# Predictions of a model fitted to DFT for real and hypothetical materials (not simulated directly)

[ML-r2SCAN] MnPt8Y2 (Immm, #71) (remark: probably metallic, and in good metals electrons carry most of the heat): minimum phonon thermal conductivity = 0.668 W m⁻¹ K⁻¹
[ML-r2SCAN] In3Nb3Sb2 (Pmm2) (remark: probably metallic, and in good metals electrons carry most of the heat): minimum phonon thermal conductivity = 0.695 W m⁻¹ K⁻¹
[ML-r2SCAN+U] AsFeO7Y2 (Imma, #74): minimum phonon thermal conductivity = 1.82 W m⁻¹ K⁻¹
[ML-r2SCAN] CaCo3Hf4Ni2PtV6 (I-4m2, #119) (remark: probably metallic, and in good metals electrons carry most of the heat): minimum phonon thermal conductivity = 0.88 W m⁻¹ K⁻¹
[ML-r2SCAN+U] In2Mn2O7Sr (I4/mmm, #139) (remark: probably metallic, and in good metals electrons carry most of the heat): minimum phonon thermal conductivity = 1.39 W m⁻¹ K⁻¹
[ML-r2SCAN] CuGaPdS4 (Imma, #74): minimum phonon thermal conductivity = 0.95 W m⁻¹ K⁻¹
[ML-r2SCAN] AlFMoO4 (C2/c, #15): minimum phonon thermal conductivity = 1.35 W m⁻¹ K⁻¹
[ML-r2SCAN+rVV10] RbScTe4 (P4/nbm, #125): minimum phonon thermal conductivity = 0.364 W m⁻¹ K⁻¹
[ML-r2SCAN] GaIr2Pd2Sn3Sr2 (P-4m2, #115) (remark: probably metallic, and in good metals electrons carry most of the heat): minimum phonon thermal conductivity = 0.466 W m⁻¹ K⁻¹
[ML-r2SCAN] AlLa8Zn2 (C2/m, #12) (remark: probably metallic, and in good metals electrons carry most of the heat): minimum phonon thermal conductivity = 0.328 W m⁻¹ K⁻¹
[ML-r2SCAN] ZnCu3Sn4 (P2/m) (remark: probably metallic, and in good metals electrons carry most of the heat): minimum phonon thermal conductivity = 0.628 W m⁻¹ K⁻¹
[ML-r2SCAN] BiGaF6 (R-3): minimum phonon thermal conductivity = 0.608 W m⁻¹ K⁻¹
[ML-r2SCAN] AsCaIr2Si (I4mm, #107) (remark: probably metallic, and in good metals electrons carry most of the heat): minimum phonon thermal conductivity = 0.86 W m⁻¹ K⁻¹
[ML-r2SCAN+rVV10] Pt2Se3 (R-3m, #166) (remark: probably metallic, and in good metals electrons carry most of the heat): minimum phonon thermal conductivity = 0.526 W m⁻¹ K⁻¹
[ML-r2SCAN] AgNbO3 (R-3, #148): minimum phonon thermal conductivity = 0.809 W m⁻¹ K⁻¹
[ML-r2SCAN] AgPt3Ti8 (P4/mmm, #123) (remark: probably metallic, and in good metals electrons carry most of the heat): minimum phonon thermal conductivity = 0.93 W m⁻¹ K⁻¹